tetragonal Y<sub>3</sub>MgRu<sub>2</sub> in P4/mmm, no. 123 by ML-r2SCAN, quasi-harmonic to first order → mean linear thermal expansion at 300 K by r2SCAN 10.2 10⁻⁶/K
orthorhombic Sr<sub>2</sub>Ge (distrontium germanide) in Pnma, no. 62, (001)-oriented surface, from the bulk band edges by ML-hybrid DFT (HSE06) → ionization potential 2.52 eV
ScF3 in Cmcm by ML-DFT (r2SCAN) (remark: without LO-TO splitting) → highest zone-center phonon frequency 579 cm⁻¹
CdS<sub>0.3125</sub>Se<sub>0.6875</sub>/In<sub>0.25</sub>Ga<sub>0.75</sub>Sb grown on InP(001) by ML-HSE06+SOC (remark: this method failed a lab check) → hole barrier from the first layer into the second -1.79 eV